Machine-learning estimates, not calculations

| Crystal | Space group | Case | Method | Remark | Result |
|---|---|---|---|---|---|
| β-Ga2O3 | C2/m | Sr on Ga's site next to interstitial O | estimated HSE | shallow levels aren't counted | transition level above valence band (+1/0) 0.84 eV |
| h-BN | P63/mmc | Cd on B's site next to interstitial Li | ML-predicted HSE | shallow levels aren't counted | transition level above valence band (+1/0) 0.71 eV |
| zinc-blende ZnTe | - | Al_Zn-O_i pair | estimated HSE | - | binding energy (positive if they attract) (Fermi level at the valence band's top) 0.25 eV |
| zircon-type HfSiO4 | - | La_Si-Se_O pair | ML-predicted HSE | - | binding energy (positive if they attract) (La_Si(+1) + Se_O(+3) → La_Si–Se_O(+4)) 3.3 eV |